{"compound": "LaScMoO6", "space_group": "P312", "method": "ML-DFT (r2SCAN)", "modulus of rigidity [GPa]": 51}
{"compound": "Sm2NiP3", "space_group": "P6/mmm", "method": "ML-DFT (r2SCAN)", "modulus of rigidity [GPa]": 63}
{"compound": "orthorhombic Sr2SbN3", "space_group": "Cmcm, orthorhombic", "method": "ML-DFT (r2SCAN)", "modulus of rigidity [GPa]": 42.9}
{"compound": "tetragonal Sc2CrRu5B2", "space_group": "P4/mbm, tetragonal", "method": "ML-DFT (r2SCAN)", "modulus of rigidity [GPa]": 111}